Surrogate-model predictions

| formula | theory | remark | W_sep [J/m²] |
|---|---|---|---|
| Co(0001) on ReB2(11−20) (rhenium diboride structure) | ML-predicted r2SCAN+rVV10 | this method has passed no lab check, and failed one on pairs that react | 4.61 |
| orthorhombic Mo2C(111) on top of orthorhombic CaSO4(010) | ML-predicted r2SCAN+rVV10 | this method failed a lab check: work of separation | 0.69 |
| I4/mmm Y2BiO2(103) on P4/mbm Mo3B2(201) | ML-predicted r2SCAN+rVV10 | - | 1.98 |
| orthorhombic LiC(011) on top of cubic SrSe(100) | ML-predicted r2SCAN+rVV10 | - | 0.48 |
| tetragonal Ir3Si(101) on top of hcp Tl(0001) | ML-predicted r2SCAN+rVV10 | - | 2.18 |
| tetragonal La2O2Te(101) on top of hexagonal CaIn2P2(0001) | ML-predicted r2SCAN+rVV10 | - | 0.79 |
| rutile RuO2(110) on top of fcc Pd(111) | ML-predicted r2SCAN+rVV10 | - | 1.83 |
| P63/mmc PtSb(10-10) on P42/mnm GeO2(110) | ML-predicted r2SCAN+rVV10 | this method failed a lab check: work of separation | 0.52 |
| Fm-3m TbTe(100) on R-3m CuRhO2(01-12) | ML-predicted r2SCAN+rVV10 | this method failed a lab check: work of separation | 2.1 |
| Rh(111) deposited on V-terminated A15-type V3Si(001) | ML-predicted r2SCAN+rVV10 | this method has passed no lab check, and failed one on pairs that react | 5.03 |
| fcc Au(111) on top of cubic HfRu(111) | ML-predicted r2SCAN+rVV10 | - | 3.48 |
| L12 ScRh3(100) on top of orthorhombic PdSi(101) | ML-predicted r2SCAN+rVV10 | - | 3.89 |